Surrogate-model predictions

Crystal	Method	Remark	Result
tetragonal Ta5Ge3(110)/CsCl-type TbZn(111) junction	ML-r²SCAN+rVV10	-	work of separation per unit area 3.34 J/m²
tetragonal Y2BiO2(103)/tetragonal MoSi2(001) junction	ML-r²SCAN+rVV10	-	work of separation per unit area 1.59 J/m²
tetragonal Hf3Ge(110)/CsCl-type ThTe(110) junction	ML-r²SCAN+rVV10	-	work of separation per unit area 2.65 J/m²
hexagonal Mg(0001)/B2 TiRe(111) junction	ML-r²SCAN+rVV10	-	work of separation per unit area 2.76 J/m²
tetragonal CuAu(101)/L10 NbIr(101) junction	ML-r²SCAN+rVV10	-	work of separation per unit area 3.41 J/m²
CuPd(110) on CdF2(111) (fluorite structure)	ML-r²SCAN+rVV10	this method failed a lab check: a work of adhesion's change between two substrates	interface separation energy 0.83 J/m²
fcc Al(111)/tetragonal MoSi2(101) junction	ML-r²SCAN+rVV10	-	work of separation per unit area 2.37 J/m²
rhombohedral CdCN2(01-12)/cubic GeTe(110) junction	ML-r²SCAN+rVV10	-	work of separation per unit area 0.44 J/m²
Al3Sc(111) on Si2N2O(010) (sinoite structure)	ML-r²SCAN+rVV10	this method failed its lab check	interface separation energy 2.08 J/m²
Ag(001) on AlN(11−20) (wurtzite structure)	ML-r²SCAN+rVV10	this method failed its lab check	interface separation energy 1.19 J/m²
hexagonal NbB2(10-11)/tetragonal Bi2O2Te(112) junction	ML-r²SCAN+rVV10	this method failed a lab check: work of separation	work of separation per unit area 0.98 J/m²
Cmcm YSi(001) on F-43m GaAs(110)	ML-r²SCAN+rVV10	this method failed a lab check: work of separation	work of separation per unit area 1.13 J/m²
cubic ZrMo2(110)/hexagonal Ru(10-11) junction	ML-r²SCAN+rVV10	-	work of separation per unit area 5.42 J/m²
monoclinic CoGe(100)/rhombohedral SbI3(10-11) junction	ML-r²SCAN+rVV10	this method failed a lab check: work of separation	work of separation per unit area 0.93 J/m²
cubic LaS(100)/cubic PbSe(110) junction	ML-r²SCAN+rVV10	this method failed a lab check: work of separation	work of separation per unit area 0.97 J/m²
rhombohedral GeTe(11-20)/cubic PbS(111) junction	ML-r²SCAN+rVV10	-	work of separation per unit area 0.32 J/m²